Machine-learning estimates, not calculations

We ran ML-HSE06 on a complex of substitutional copper on the aluminum sublattice and a copper interstitial in α-Al2O3 (space group R-3c) (remark: shallow levels aren't counted) and found that its position of the -1/-3 level above the VBM is 7.94 eV.

We ran estimated HSE06 on substitutional Hf on the Al site paired with a single As vacancy at nearest-neighbour distance in zinc-blende AlAs and found that its binding energy associated with Hf_Al(+1) + v_As(0) → Hf_Al–v_As(+1) is 0.86 eV.

When P on C's site next to Sb on C's site in 4H-SiC is calculated with ML-HSE06, the energy released by the reaction P_C(+1) + Sb_C(+1) → P_C–Sb_C(+2) is -0.57 eV.

When the Re_Ga-O_i complex in InGaZnO4 (space group P2/m) (an ordered alloy) is calculated with ML-HSE06, the binding energy associated with Re_Ga(+4) + O_i(0) → Re_Ga–O_i(+4) is 0.2 eV.

When the first-neighbour pair formed by substitutional Fe on the Hf site and the Zr_i defect in HfZrO4 (space group Pc) (an ordered alloy) is calculated with ML-estimated HSE06, the binding energy with the Fermi level at the conduction band's bottom is 0.54 eV.

When magnesium on the silicon site paired with a vacancy on the silicon site in zircon (ZrSiO4) is calculated with estimated HSE06, the binding energy (positive if they attract) (between neutral defects) is 1.81 eV.

We ran ML-estimated HSE06 on an interstitial Cu atom next to P substituting for N in wurtzite GaN (remark: shallow levels aren't counted) and found that its ε(+1/-1) above the valence band maximum is 3.06 eV.

We ran ML-HSE06 on interstitial C and Fe occupying one Ga site side by side in β-Ga2O3 and found that its neutral binding energy is 0.51 eV.

We ran ML-HSE06 on an Al_Si substitution paired with a missing Hf atom in HfSiO4 (space group I41/amd) and found that its binding energy with the Fermi level at the valence band's top is 0.58 eV.

We ran ML-predicted HSE06 on N_int, q = +1 in In2O3 (space group Ia-3) (bixbyite) and found that its migration barrier is 1.94 eV.

We ran ML-HSE06 on the F_N substitutional defect in the first coordination shell of the Y_B substitutional defect in h-BN (remark: shallow levels aren't counted) and found that its depth of the +1/0 level below the CBM is 2.39 eV.

When the C_Al-N_i complex in wurtzite AlN is calculated with ML-predicted HSE06, the binding energy (positive if they attract) (C_Al(+1) + N_i(+2) → C_Al–N_i(+3)) is 1.44 eV.

We ran ML-predicted HSE06 on a nearest-neighbor pair of a K_i interstitial and a Fe interstitial in polar orthorhombic HfO2 and found that its stabilization energy of the pair in Fe_i(+3) + K_i(+1) → Fe_i–K_i(+4) is -0.38 eV.

We ran estimated HSE06 on the Re_Zr-V_O pair in monoclinic ZrO2 and found that its binding energy evaluated at the conduction band's bottom is 1.3 eV.

We ran estimated HSE06 on the nearest-neighbour configuration of Mn at an interstitial site and the N-on-O substitution in A-type La2O3 (remark: shallow levels aren't counted) and found that its +6/+5 level relative to the VBM is 1.22 eV.

When La substituting Mg and migrating via a Mg vacancy in charge state -1 in rock-salt MgO is calculated with surrogate r2SCAN, the kinetic barrier to long-range diffusion is 2.92 eV.